Rough figures, taken from calculations and perturbed at random

approximate HSE gives a defect pair of substitutional As and substitutional Se in diamond cubic silicon [No. 227] a pairing energy (positive if bound) for As_Si (q = +1) + Se_Si (q = 0) + e⁻ ⇌ (As_Si-Se_Si) (q = 0) of 1.13 eV.
approximate HSE gives a defect pair of Nb incorporated on the Zr sublattice and Sc incorporated on the Zr sublattice in m-zirconium oxide a pairing energy (positive if bound) for Nb_Zr (q = +1) + Sc_Zr (q = 0) ⇌ (Nb_Zr-Sc_Zr) (q = +1) of 0.02 eV.
approximate HSE predicts that a defect pair of Na incorporated on the Cd sublattice and P incorporated on the Te sublattice in zincblende cadmium telluride [No. 216] (remark: the host may rearrange around Na_Cd–P_Te(+2); the host may rearrange around P_Te(+1)) has a pairing energy (positive if bound) for Na_Cd (q = -1) + P_Te (q = +1) + 2 h⁺ ⇌ (Na_Cd-P_Te) (q = +2) of 0.41 eV.
approximate HSE predicts that a defect pair of a B-on-N antisite defect and H in an interstitial position in h-boron nitride [No. 194] (remark: B_N(+1) may not be converged) has a pairing energy (positive if bound) for Fermi level at the valence band maximum of 0.03 eV.
approximate HSE predicts that a defect pair of Ca incorporated on the Al sublattice and Y incorporated on the Al sublattice in wurtzite aluminum nitride [No. 186] has a pairing energy (positive if bound) for Ca_Al (q = 0) + Y_Al (q = 0) ⇌ (Ca_Al-Y_Al) (q = 0) of -0.07 eV.
approximate HSE gives a defect pair of an O vacancy and a Si vacancy in HfSiO4 (hafnium orthosilicate) [No. 141] (remark: the host may rearrange around v_O–v_Si(+1); v_O–v_Si can rearrange into a lower defect; v_Si can rearrange into a lower defect) a pairing energy (positive if bound) for V_O (q = +2) + V_Si (q = -1) ⇌ (V_O-V_Si) (q = +1) of 4.57 eV.
approximate HSE predicts that a defect pair of substitutional Bi and substitutional S in diamond-cubic germanium has a pairing energy (positive if bound) for Bi_Ge (q = +1) + S_Ge (q = 0) ⇌ (Bi_Ge-S_Ge) (q = +1) of 1.35 eV.
approximate HSE predicts that F on O's site next to Mg on Zn's site in InGaZnO4 [P2/m] (an ordered alloy) has a pairing energy (positive if bound) for Fermi level at the valence band maximum of -0.28 eV.
approximate HSE gives a defect pair of S incorporated on the O sublattice and Sn incorporated on the Si sublattice in alpha-quartz silicon dioxide [No. 154] a pairing energy (positive if bound) for S_O (q = +1) + Sn_Si (q = 0) ⇌ (S_O-Sn_Si) (q = +1) of 0.54 eV.
approximate HSE gives a defect pair of F incorporated on the O sublattice and a Si vacancy in Si2N2O (disilicon dinitride oxide) [No. 36] (remark: F_O–v_Si(-3) may not be converged; the host may rearrange around v_Si(-2); v_Si can rearrange into a lower defect) a pairing energy (positive if bound) for F_O (q = -1) + V_Si (q = -2) ⇌ (F_O-V_Si) (q = -3) of 5.47 eV.
approximate HSE gives Si on In's site next to a vacancy of O in bixbyite In2O3 [Ia-3] a pairing energy (positive if bound) for Si_In (q = +1) + V_O (q = +2) ⇌ (Si_In-V_O) (q = +3) of 0.67 eV.
approximate HSE gives a defect pair of O incorporated on the P sublattice and Zn incorporated on the Ga sublattice in zincblende gallium(III) phosphide [No. 216] a pairing energy (positive if bound) for Fermi level at the valence band maximum of 1.05 eV.
approximate HSE predicts that a defect pair of Ta incorporated on the Hf sublattice and H in an interstitial position in HfO2 (hafnium dioxide) [No. 29] has a pairing energy (positive if bound) for Fermi level in the middle of the gap of 0 eV.
approximate HSE gives a defect pair of N incorporated on the O sublattice and an O vacancy in bixbyite scandium(III) oxide a pairing energy (positive if bound) for N_O (q = 0) + V_O (q = +2) ⇌ (N_O-V_O) (q = +2) of 0.39 eV.
approximate HSE gives B on Si's site next to B on Si's site in β-Si3N4 [P63/m] a pairing energy (positive if bound) for B_Si (q = -1) + B_Si (q = 0) ⇌ (B_Si-B_Si) (q = -1) of 0.53 eV.
approximate HSE predicts that a defect pair of vanadium incorporated on the Si sublattice and a native C interstitial in 4H-silicon carbide [No. 186] has a pairing energy (positive if bound) for Fermi level at the valence band maximum of 1.06 eV.
approximate HSE predicts that In on Sn's site next to K on Sn's site in alpha-SnO [P4/nmm] has a pairing energy (positive if bound) for Fermi level at the conduction band minimum of -0.08 eV.
approximate HSE predicts that a defect pair of La incorporated on the Zr sublattice and Si incorporated on the Hf sublattice in HfZrO4 (HZO) [No. 7] (ordered alloy phase) has a pairing energy (positive if bound) for La_Zr (q = -1) + Si_Hf (q = 0) ⇌ (La_Zr-Si_Hf) (q = -1) of 0.56 eV.
approximate HSE predicts that As on C's site next to B on C's site in C [Fd-3m] has a pairing energy (positive if bound) for neutral pair from neutral constituents of 6.09 eV.
approximate HSE predicts that a vacancy of O next to a vacancy of Zn in wurtzite ZnO [P63mc] has a pairing energy (positive if bound) for Fermi level at the conduction band minimum of 1.01 eV.
approximate HSE gives a defect pair of Cl incorporated on the S sublattice and N incorporated on the S sublattice in 2H-molybdenum(IV) sulfide [No. 194] a pairing energy (positive if bound) for Cl_S (q = 0) + N_S (q = -1) ⇌ (Cl_S-N_S) (q = -1) of 0.56 eV.
approximate HSE gives Y on Al's site next to interstitial O in alpha-Al2O3 [R-3c] (remark: Y_Al–O_i(-2) is lower with its parts further apart) a pairing energy (positive if bound) for Y_Al (q = 0) + O_i (q = -2) ⇌ (Y_Al-O_i) (q = -2) of 0.77 eV.
approximate HSE predicts that Sn on In's site next to Zn on Ga's site in CuAu-I ordered InGaAs2 [P-4m2] (an ordered alloy) has a pairing energy (positive if bound) for Sn_In (q = +1) + Zn_Ga (q = -1) ⇌ (Sn_In-Zn_Ga) (q = 0) of 0.94 eV.
approximate HSE predicts that a defect pair of C incorporated on the O sublattice and Ge incorporated on the Ga sublattice in beta-gallia [No. 12] has a pairing energy (positive if bound) for Fermi level in the middle of the gap of -0.31 eV.
approximate HSE predicts that a defect pair of N incorporated on the O sublattice and an O vacancy in rutile stannic oxide [No. 136] has a pairing energy (positive if bound) for N_O (q = 0) + V_O (q = +2) ⇌ (N_O-V_O) (q = +2) of 0.17 eV.
approximate HSE predicts that As on Ga's site next to Be on Ga's site in zinc-blende GaAs [F-43m] has a pairing energy (positive if bound) for neutral pair from neutral constituents of 1.35 eV.
approximate HSE predicts that a defect pair of Al incorporated on the Ti sublattice and Y incorporated on the Ti sublattice in anatase titania has a pairing energy (positive if bound) for Al_Ti (q = -1) + Y_Ti (q = -1) ⇌ (Al_Ti-Y_Ti) (q = -2) of -0.26 eV.
approximate HSE predicts that a defect pair of N incorporated on the O sublattice and an O vacancy in hexagonal lanthanum(III) oxide (remark: a level of N_O–v_O may be missing) has a pairing energy (positive if bound) for neutral pair from neutral constituents of 1.86 eV.
approximate HSE gives a defect pair of N incorporated on the O sublattice and Y incorporated on the Zr sublattice in zircon (ZrSiO4) a pairing energy (positive if bound) for N_O (q = 0) + Y_Zr (q = -1) ⇌ (N_O-Y_Zr) (q = -1) of -0.45 eV.
approximate HSE gives a defect pair of In incorporated on the Ga sublattice and a Ga vacancy in wurtzite gallium(III) nitride [No. 186] (remark: In_Ga–v_Ga can rearrange into a lower defect) a pairing energy (positive if bound) for In_Ga (q = 0) + V_Ga (q = -2) ⇌ (In_Ga-V_Ga) (q = -2) of -0.49 eV.
approximate HSE predicts that N on O's site next to interstitial H in rutile GeO2 [P42/mnm] has a pairing energy (positive if bound) for N_O (q = -1) + H_i (q = +1) ⇌ (N_O-H_i) (q = 0) of 2.2 eV.
approximate HSE predicts that a vacancy of Be next to a vacancy of Be in wurtzite BeO [P63mc] (remark: v_Be–v_Be(+2) can rearrange into a lower defect; v_Be–v_Be can rearrange into a lower defect) has a pairing energy (positive if bound) for V_Be (q = +1) + V_Be (q = +1) ⇌ (V_Be-V_Be) (q = +2) of -0.45 eV.